LiRuGe4 (space group Cmc2_1); ML-r2SCAN+rVV10; shear modulus of elasticity: 58 GPa
a-Al–Ta–Si–Ti–O (18.2 at.% Al, 8.1 at.% Ta, 6.7 at.% Si, 2.1 at.% Ti and 65 at.% O); an ML model of a learned potential; density: 4.02 g/cc
Hf3In deposited on a-HfSiO4; ML-DFT (r2SCAN) (remark: a learned potential made the glass); ideal work of separation with unrelaxed surfaces: 1.80 J/m2
Mg(10-10)/single-layer HfSe2; ML-r2SCAN+rVV10 with HSE06 band edges (remark: this method failed a lab check); n-type SBH: 0.16 eV
Sc11Nb3O24 (space group P1); ML-r2SCANh (remark: without LO-TO splitting); highest Γ-point phonon frequency: 820 cm^-1
MoCF10 (space group P2_12_12), neutral vacancy on the molybdenum sublattice (V_{Mo}), molybdenum chemical potential at its upper limit; ML-r2SCAN+rVV10; E_f: 14.84 eV
SrMgZnSe4 (space group P-4); ML-r2SCAN+rVV10 (remark: without LO-TO splitting); highest Γ-point phonon frequency: 300 cm^-1
LaNaNi4 (space group F-43m); ML-DFT (r2SCAN); shear modulus of elasticity: 38.8 GPa
hexagonal PrBr3(10-10) on top of hexagonal BN(0001), fit 2; ML-r2SCAN+rVV10 (remark: this method failed a lab check); W_sep: 0.17 J/m2
Sc3BiSe3 (space group P2_13), neutral vacancy on the selenium sublattice (V_{Se}), selenium chemical potential at its upper limit; ML-DFT (r2SCAN); E_f: 3.95 eV
bcc niobium, dilute limit of Mn doping; ML-DFT (r2SCAN); solution energy relative to the elemental solute: 0.19 eV
CsK5Ru2O9 (space group Pnma); ML-DFT (r2SCAN); shear modulus of elasticity: 13.7 GPa
Zr4Sn2Mo(31-1) surface (space group C2/m); ML-DFT (r2SCAN); vacuum work function: 4.10 eV
TcRu3(102) surface (space group Pmmn); ML-DFT (r2SCAN); E_surf: 3.22 J/m2
Y9Sc3Ga4Pt2O16 (space group P-1); ML-DFT (r2SCAN); average lattice thermal conductivity κ_L at 300 K without isotope scattering (Boltzmann transport equation, r2SCAN): 3.9 W/(m·K)
P63mc PbI2(0001) [4H polytype] on R-3m Tl2O(0001); ML-r2SCAN+rVV10 with HSE06 band edges; valence band lineup (film measured from the substrate): -1.48 eV
Ag2GaPS4 (space group Fmm2); ML-r2SCAN+rVV10; heat of formation: -0.34 eV per atom
LaPdAgAl (space group P4mm); ML-DFT (r2SCAN); bulk modulus K: 80 GPa
LaGa0.75Sc0.25O3/KNb0.5Sb0.5O3 on SrTiO3(001); an ML model of a dielectric-dependent hybrid + SOC (remark: this method failed a lab check); valence band lineup (first layer measured from the second layer): 0.37 eV
BaSn2As2 (space group P4_2mc); ML-r2SCAN+rVV10; electron effective mass m*: 0.35 m_0
BaCu2GeSe4 (space group P3_121), gallium interstitial (Ga_{i}), growth conditions giving the lowest defect formation energy; ML-r2SCAN+rVV10 with HSE06 band edges (remark: further charges may be stable); energy of defect formation with the Fermi level at the gap centre: 2.55 eV
monolayer PbI2 on Ag(100); ML-r2SCAN+rVV10; work of separation without relaxation: 0.40 J/m2
Fe3Co20B6 (space group Fm-3m); ML-DFT (r2SCAN); heat of formation: -0.11 eV per atom
a-Si–Mg–Ti–Ba–O (15.7 at.% Si, 14.1 at.% Mg, 5.9 at.% Ti, 3.5 at.% Ba and 60.8 at.% O); ML-DFT (r2SCAN) (remark: a learned potential made the glass); static relative permittivity ε_r: 9.2